Approximate values: calculated results with some random noise added.

Density functional theory with approximate DFT-HSE06 puts the 3D migration energy barrier Em for interstitial Ge (Geᵢ) diffusion in cubic zinc telluride (F-43m, zinc-blende, neutral charge state) (remark: The lowest form's or the saddle's largest moves, in the smaller cell and then in HSE06, add up to over 0.8 Å, so HSE06's value is less sure) at about 0.70 eV.
The approximate DFT-r2SCAN number for the 3D migration energy barrier Em of interstitial B (Bᵢ) diffusion in cubic scandium sesquioxide (Ia-3, bixbyite, 3+ charge state) is 2.41 eV.
Approximate DFT-r2SCAN | the C_O–Fᵢ complex in monoclinic hafnium(IV) oxide (P2₁/c) (remark: the host may rearrange around C_O–F_i(-1); C_O–F_i can rearrange into a lower defect; F_i can rearrange into a lower defect) | association energy (isolated defects minus complex) for (C_O–Fᵢ)⁻ from C_O⁰ + Fᵢ⁻ | 1.26 eV
System: the C_Al–Ge_Al complex in α-aluminum(III) oxide (remark: C_Al–Ge_Al(-3) has rearranged away from the named sites; the host may rearrange around C_Al–Ge_Al(-3); C_Al–Ge_Al(-4) can rearrange into a lower defect; C_Al–Ge_Al(-4) has rearranged away from the named sites; the host may rearrange around C_Al–Ge_Al(-4); C_Al–Ge_Al(-4) may not be converged); functional: approximate DFT-r2SCAN; ε(3−/4−) − Ev: about 6.29 eV.
Approximate r²SCAN with HSE06 band edges | NiAs deposited on SiGe(100) (remark: this method failed its lab check) | hole barrier height | 0.34 eV
As for monolayer MoSSe (S side down) on CuZn(110), the unrelaxed work of separation W_sep with approximate r²SCAN+rVV10 comes out at about 0.7 J/m².
Turning to Fd-3m Si(110) on P42/mnm MgF2(110), the approximate r²SCAN+rVV10 work of separation amounts to about 0.7 J/m².
For the N_B–Hᵢ complex in hexagonal boron nitride (remark: the host may rearrange around N_B–H_i(-1)), approximate DFT-r2SCAN gives the ε(−/2−) − Ev as about 4.2 eV.
Next is the In₀.₅Al₀.₅As/In₀.₅Ga₀.₅As(001) heterojunction, where approximate DFT-r2SCAN puts the ΔEc (In₀.₅Al₀.₅As relative to In₀.₅Ga₀.₅As) at about 0.60 eV.
The approximate DFT-HSE06 association energy (isolated defects minus complex) for neutral defects for the W_In–V_In complex in monoclinic indium gallium zinc oxide (P2/m, ordered mixed crystal) (remark: the host may rearrange around v_In(0)) is about 6.6 eV.
Checked the approximate DFT-r2SCAN migration barrier height along [0 0 1] for O-vacancy-assisted migration of O-site S in trigonal germanium(IV) oxide (P3₁21, α-quartz, 2+ charge state) and got 2.77 eV.
